Approximate values from a learned model (not simulated directly).

[ML-r²SCAN+rVV10] orthorhombic AuSr2As in Cmcm (remark: without LO-TO splitting): highest optical phonon frequency at Γ = 157 1/cm
[ML-DFT (r2SCAN)] triclinic Ti2Sr2SiGeO10 in P-1 (remark: without LO-TO splitting): highest optical phonon frequency at Γ = 951 1/cm
[ML-r²SCAN+U] orthorhombic NH6VP2O6 in Cmc21 (remark: without LO-TO splitting): highest optical phonon frequency at Γ = 3488 1/cm
[ML-DFT (r2SCAN)] tetragonal HfBe2Nd2O7 in P-421m (remark: without LO-TO splitting): highest optical phonon frequency at Γ = 912 1/cm
[ML-DFT (r2SCAN)] rhombohedral Al4O5 in R-3m (remark: without LO-TO splitting): highest optical phonon frequency at Γ = 822 1/cm
[ML-DFT (r2SCAN)] monoclinic ErKP4S12 in C2/c (remark: without LO-TO splitting): highest optical phonon frequency at Γ = 660 1/cm
[ML-r²SCAN+rVV10] triclinic AuGeF6 in P-1 (remark: without LO-TO splitting): highest optical phonon frequency at Γ = 674 1/cm
[ML-DFT (r2SCAN)] orthorhombic Co2C in Pnnm (remark: without LO-TO splitting): highest optical phonon frequency at Γ = 716 1/cm
[ML-DFT (r2SCAN)] monoclinic C8H16BrCoN4O5 in P21/m (remark: without LO-TO splitting): highest optical phonon frequency at Γ = 3548 1/cm
[ML-hybrid DFT (HSE06)] monoclinic TiSr4Ge3O12 in P2/c (remark: without LO-TO splitting): highest optical phonon frequency at Γ = 906 1/cm
[ML-r²SCAN+rVV10] Cs2Co2PdSe4 in Fmmm (remark: without LO-TO splitting): highest optical phonon frequency at Γ = 287 1/cm
[ML-DFT (r2SCAN)] tetragonal ScInMnS3 in P-4m2 (remark: without LO-TO splitting): highest optical phonon frequency at Γ = 333 1/cm